Machine-learning estimates:

intermetallic La9Co2Pt3Rh4 (space group Cm) by ML-r2SCAN meta-GGA → 33 component of the elastic stiffness tensor in Voigt notation 95 GPa
intermetallic Ca3CoNiAu (space group P-3m1) by ML-r2SCAN meta-GGA → 33 component of the elastic stiffness tensor in Voigt notation 71 GPa
OsGeAl4 (space group R-3m) by ML-r2SCAN meta-GGA → 33 component of the elastic stiffness tensor in Voigt notation 204 GPa
Cu5AgZn6 (space group Cmmm) by ML-r2SCAN meta-GGA → 33 component of the elastic stiffness tensor in Voigt notation 139 GPa
zinc palladium gold oxide (ZnPd2AuO6) (space group Cmmm) by ML-r2SCAN meta-GGA → 33 component of the elastic stiffness tensor in Voigt notation 299 GPa
Mn5Sb3W2I3O13 (space group P-1) by ML-r2SCAN+U → 33 component of the elastic stiffness tensor in Voigt notation 59 GPa
AuCr3C2 (space group Cmcm) by ML-r2SCAN meta-GGA → 33 component of the elastic stiffness tensor in Voigt notation 347 GPa
hafnium nickel arsenide (HfNi2As2) (space group I4/mmm) by ML-r2SCAN meta-GGA → 33 component of the elastic stiffness tensor in Voigt notation 206 GPa
cesium technetium fluoride (Cs2TcF8) (space group Pnma) by ML-r2SCAN meta-GGA → 33 component of the elastic stiffness tensor in Voigt notation 30 GPa
Sc9Fe24CuSi3Rh3 (space group P4/mmm) by ML-r2SCAN meta-GGA → 33 component of the elastic stiffness tensor in Voigt notation 205 GPa
intermetallic CaIrNi (space group Pnma) by ML-r2SCAN meta-GGA → 33 component of the elastic stiffness tensor in Voigt notation 193 GPa
Th4AuIr2Ga (space group R-3m) by ML-r2SCAN meta-GGA → 33 component of the elastic stiffness tensor in Voigt notation 153 GPa
CoLi2GeTe4 (space group Pc) by ML-r2SCAN and HSE06 → 33 component of the elastic stiffness tensor in Voigt notation 48 GPa
barium iron iridium boride (Ba2Fe2Ir3B4) (space group Fmmm) by ML-r2SCAN meta-GGA → 33 component of the elastic stiffness tensor in Voigt notation 277 GPa
Hf3Sc2Zn3 (space group P2/c) by ML-r2SCAN meta-GGA → 33 component of the elastic stiffness tensor in Voigt notation 158 GPa
intermetallic ScHf2In3 (space group P4/mmm) by ML-r2SCAN meta-GGA → 33 component of the elastic stiffness tensor in Voigt notation 148 GPa
Ba3Sr3TiIr4RhO18 (space group P-1) by ML-r2SCAN meta-GGA → 33 component of the elastic stiffness tensor in Voigt notation 282 GPa
CaAg8Al4 (space group I4/mmm) by ML-r2SCAN meta-GGA → 33 component of the elastic stiffness tensor in Voigt notation 155 GPa
RhNbAu (space group P4/nmm) by ML-r2SCAN meta-GGA → 33 component of the elastic stiffness tensor in Voigt notation 264 GPa
hafnium thorium manganese silicide (HfTh10MnSi9) (space group P-62m) by ML-r2SCAN meta-GGA → 33 component of the elastic stiffness tensor in Voigt notation 161 GPa
YTeSeS (space group P2_1/m) by ML-r2SCAN+rVV10 → 33 component of the elastic stiffness tensor in Voigt notation 79 GPa
Ag3Ni11Cu4Ti24Ca (space group P3m1) by ML-r2SCAN meta-GGA → 33 component of the elastic stiffness tensor in Voigt notation 201 GPa
sodium magnesium indium telluride (NaMgIn2Te4) (space group Imm2) by ML-r2SCAN+rVV10 → 33 component of the elastic stiffness tensor in Voigt notation 39 GPa
Mg15Ti2Ni3Bi9 (space group P-31m) by ML-r2SCAN+rVV10 → 33 component of the elastic stiffness tensor in Voigt notation 92 GPa
Ho2Ni6Ge3N4 (space group Ibam) by ML-r2SCAN meta-GGA → 33 component of the elastic stiffness tensor in Voigt notation 288 GPa
intermetallic Ga8Ni3 (space group C2/m) by ML-r2SCAN meta-GGA → 33 component of the elastic stiffness tensor in Voigt notation 165 GPa
intermetallic Hf3Ti2Mg3 (space group Immm) by ML-r2SCAN meta-GGA → 33 component of the elastic stiffness tensor in Voigt notation 107 GPa
PtCa7Ge16O40 (space group Pm) by ML-r2SCAN meta-GGA → 33 component of the elastic stiffness tensor in Voigt notation 304 GPa
KAuSe4 (space group P2/c) by ML-r2SCAN meta-GGA → 33 component of the elastic stiffness tensor in Voigt notation 51 GPa
intermetallic ZrTiAu4Al2 (space group I4_1/amd) by ML-r2SCAN meta-GGA → 33 component of the elastic stiffness tensor in Voigt notation 181 GPa
copper germanium sulfide (space group Cc) by ML-r2SCAN meta-GGA → 33 component of the elastic stiffness tensor in Voigt notation 143 GPa
Fe3Sc2Zr8As5P2 (space group R32) by ML-r2SCAN meta-GGA → 33 component of the elastic stiffness tensor in Voigt notation 214 GPa